Machine-learning estimates, not calculations

| Crystal | Functional | Remark | Result |
|---|---|---|---|
| C2/m Ni3Sn4(001) grown on Fd-3m ZrW2(100) | surrogate r2SCAN+rVV10 | - | work per unit area to separate the interface into two free surfaces 3.47 J m-2 |
| calcite-structured MgCO3(10−14) with a Cr(110) overlayer | surrogate r2SCAN+rVV10 | this method failed a lab check: a work of adhesion's change between two substrates | reversible work per unit area to separate the interface into two free surfaces 0.71 J m-2 |
| Pm-3m TiRe(110) grown on P-42_1c Pd4Se(001) | surrogate r2SCAN+rVV10 | - | work per unit area to separate the interface into two free surfaces 4.79 J m-2 |
| P-3m1 TiTe2(0001) grown on Pm-3m Ni3Si(111) | surrogate r2SCAN+rVV10 | - | work per unit area to separate the interface into two free surfaces 1.24 J m-2 |
| P6_3/mmc Ta2AlC(0001) grown on C2/m AlNbO4(001) | surrogate r2SCAN+rVV10 | this method failed a lab check: work of separation | work per unit area to separate the interface into two free surfaces 2.28 J m-2 |
| P-6m2 ZrTe(10-11) grown on P4_12_12 SiO2(001) | surrogate r2SCAN+rVV10 | this method failed a lab check: work of separation | work per unit area to separate the interface into two free surfaces 2.23 J m-2 |
| Pnma PtSi(101) grown on P4/mmm K2PtCl4(100) | surrogate r2SCAN+rVV10 | this method failed a lab check: work of separation | work per unit area to separate the interface into two free surfaces 0.34 J m-2 |
| R-3m MoB2(01-12) on Pmn21 WTe2(001) | surrogate r2SCAN+rVV10 | - | work per unit area to separate the interface into two free surfaces 1.23 J m-2 |
| calcite-structured MgCO3(10−14) with an Ag(001) overlayer | surrogate r2SCAN+rVV10 | this method failed a lab check: a work of adhesion's change between two substrates | reversible work per unit area to separate the interface into two free surfaces 0.47 J m-2 |
| Pmmn Cu3Sn(001) grown on Pnma PdSi(011) | surrogate r2SCAN+rVV10 | - | work per unit area to separate the interface into two free surfaces 1.98 J m-2 |
| C-ended ζ-Fe2N-structured W2C(110) with a Pb(001) overlayer | surrogate r2SCAN+rVV10 | this method has passed no lab check, and failed one on pairs that react | reversible work per unit area to separate the interface into two free surfaces 1.41 J m-2 |
| P6/mmm AlB2(10-11) grown on P-4m2 CdZnTe2(112) [zincblende (110)] | surrogate r2SCAN+rVV10 | this method failed a lab check: work of separation | work per unit area to separate the interface into two free surfaces 0.56 J m-2 |
| Fm-3m CoSi2(111) grown on Fm-3m Ag(100) | surrogate r2SCAN+rVV10 | - | work per unit area to separate the interface into two free surfaces 2.22 J m-2 |
| I4/mmm In(101) grown on Pm-3m HfRu(111) | surrogate r2SCAN+rVV10 | - | work per unit area to separate the interface into two free surfaces 3.39 J m-2 |
| P3_112 V6C5(0001) grown on R-3m TlSbTe2(0001) | surrogate r2SCAN+rVV10 | this method failed a lab check: work of separation | work per unit area to separate the interface into two free surfaces 0.78 J m-2 |
| Im-3m Ta(110) grown on P6_3/mmc SrIn2P2(10-10) | surrogate r2SCAN+rVV10 | this method failed a lab check: work of separation | work per unit area to separate the interface into two free surfaces 2.14 J m-2 |
| Pm-3m YZn(110) grown on P-3m1 CaCd2As2(10-11) | surrogate r2SCAN+rVV10 | this method failed a lab check: work of separation | work per unit area to separate the interface into two free surfaces 1.65 J m-2 |
| Cmcm ScGe(001) grown on P2_1/c MoO2(10-1) | surrogate r2SCAN+rVV10 | - | work per unit area to separate the interface into two free surfaces 2.28 J m-2 |
| C2/c Pd5B2(100) grown on Cmc2_1 Ge2ON2(100) | surrogate r2SCAN+rVV10 | this method failed a lab check: work of separation | work per unit area to separate the interface into two free surfaces 3.03 J m-2 |
| Fd-3m LuIr2(100) grown on Pnma Cd2GeAs4(001) | surrogate r2SCAN+rVV10 | this method failed a lab check: work of separation | work per unit area to separate the interface into two free surfaces 2.83 J m-2 |
| Fm-3m Ar(110) on Pnnm CaCl2(110) | surrogate r2SCAN+rVV10 | - | work per unit area to separate the interface into two free surfaces 0.12 J m-2 |
| P4_2/mnm TaO2(100) grown on Pnnm Zr2Se(010) | surrogate r2SCAN+rVV10 | - | work per unit area to separate the interface into two free surfaces 2 J m-2 |
| P-4m2 Ga2AsP(100) [zincblende (110)] grown on I-43d Th3Sb4(110) | surrogate r2SCAN+rVV10 | - | work per unit area to separate the interface into two free surfaces 1.14 J m-2 |
| R-3m Ba2NF(10-14) grown on P4/nmm PrOBr(001) | surrogate r2SCAN+rVV10 | - | work per unit area to separate the interface into two free surfaces 0.4 J m-2 |